Learned estimates of DFT results for real and hypothetical materials:

Task: estimate the ML-r2SCAN and r2SCAN+rVV10 result for ZnGeSe$_{2}$ (P3m1).
Answer: low-frequency dielectric constant 28.9

Q: What does ML-r2SCAN+U and HSE06 give for Fe$_{2}$O(AsO$_{4}$) (P2$_{1}$/c)?
A: The low-frequency dielectric constant is 13.7.

Q: What does ML-PBEsol+U give for TlAgGePdF$_{6}$ (P$\bar{1}$)?
A: The low-frequency dielectric constant is 10.5.

Task: estimate the ML-r²SCAN result for CaGaNbO5 (C2/c).
Answer: low-frequency dielectric constant 42.5

Task: estimate the ML-r²SCAN result for Ba2SiO4 (P21/m).
Answer: low-frequency dielectric constant 12.9

Task: estimate the ML-r²SCAN result for NiAlGeS$_{4}$ (I$\bar{4}$).
Answer: low-frequency dielectric constant 9.7

Q: What does ML-r2SCAN and r2SCAN+rVV10 give for TlHoTe2 (R-3m)?
A: The low-frequency dielectric constant is 20.1.

Task: estimate the ML-r2SCAN and HSE06 result for Ra$_{4}$TiO$_{6}$ (R$\bar{3}$c).
Answer: low-frequency dielectric constant 33.9

Q: What does ML-r²SCAN give for Rh7Hg4ScF32 (C2/m)?
A: The low-frequency dielectric constant is 7.1.

Q: What does ML-r²SCAN give for SrPaMoO$_{6}$ (P$\bar{3}$1c)?
A: The low-frequency dielectric constant is 24.7.

Task: estimate the ML-r²SCAN result for Ca$_{6}$Mg$_{8}$Al$_{6}$O$_{23}$ (P2$_{1}$/m).
Answer: low-frequency dielectric constant 11.0

Task: estimate the ML-r2SCAN+U, with HSE06's ε∞ result for Cs$_{7}$Au$_{5}$O$_{2}$ (Immm).
Answer: low-frequency dielectric constant 9.3

Task: estimate the ML-r2SCAN+rVV10 and PBEsol+U result for Mn$_{3}$Be$_{2}$In$_{12}$SiHg$_{3}$S$_{28}$ (Cm).
Answer: low-frequency dielectric constant 13.5

Task: estimate the ML-r2SCAN and HSE06 result for La$_{2}$AlBO$_{6}$ (Pnma).
Answer: low-frequency dielectric constant 21.4

Task: estimate the ML-r²SCAN result for NdTaO$_{4}$ (P2$_{1}$).
Answer: low-frequency dielectric constant 32.7

Q: What does ML-r2SCAN and r2SCAN+rVV10 give for Sr$_{4}$Te$_{3}$Se (P2/c)?
A: The low-frequency dielectric constant is 10.5.

Q: What does ML-r²SCAN give for Cs$_{2}$HfAg$_{2}$Te$_{5}$ (Cmce)?
A: The low-frequency dielectric constant is 12.5.

Q: What does ML-r2SCAN and r2SCAN+rVV10 give for Ba$_{4}$O$_{3}$S (R$\bar{3}$m)?
A: The low-frequency dielectric constant is 34.6.

Q: What does ML-r²SCAN give for Bi$_{2}$O$_{2}$Se (C2/c)?
A: The low-frequency dielectric constant is 63.2.

Task: estimate the ML-HSEsol result for BaHf$_{2}$CS$_{6}$ (Pmn2$_{1}$).
Answer: low-frequency dielectric constant 15.4

Q: What does ML-PBEsol+U give for Eu$_{2}$FeSiGeO$_{7}$ (P$\bar{3}$m1)?
A: The low-frequency dielectric constant is 14.7.

Task: estimate the ML-r²SCAN result for Li$_{2}$TlPS$_{4}$ (I$\bar{4}$2m).
Answer: low-frequency dielectric constant 18.0

Q: What does ML-r²SCAN give for Al$_{4}$ZnAg$_{2}$SeS$_{7}$ (Cm)?
A: The low-frequency dielectric constant is 7.7.

Task: estimate the ML-r²SCAN result for LaTe$_{2}$ (Pnnm).
Answer: low-frequency dielectric constant 20.9

Q: What does ML-r²SCAN give for CdZnGa$_{4}$S$_{8}$ (P$\bar{4}$)?
A: The low-frequency dielectric constant is 8.8.

Task: estimate the ML-r²SCAN result for Nd$_{3}$SnPO$_{8}$F$_{2}$ (C2/c).
Answer: low-frequency dielectric constant 13.0

Task: estimate the ML-r2SCAN+U, with HSE06's ε∞ result for MnSeO$_{4}$·5H$_{2}$O (P$\bar{1}$).
Answer: low-frequency dielectric constant 5.66

Q: What does ML-r2SCAN, with HSE06's ε∞ give for tri-α-PbO2-type ZnTa$_{2}$O$_{6}$?
A: The low-frequency dielectric constant is 36.5.

Task: estimate the ML-r2SCAN+U and HSE06 result for Mg$_{3}$Mn$_{3}$(PO$_{4}$)$_{4}$ (P1).
Answer: low-frequency dielectric constant 7.2

Task: estimate the ML-r²SCAN result for BiCdO$_{2}$Cl (P2$_{1}$).
Answer: low-frequency dielectric constant 14.6

Task: estimate the ML-r²SCAN result for Na$_{14}$P$_{2}$O$_{3}$N$_{6}$ (P1).
Answer: low-frequency dielectric constant 8.5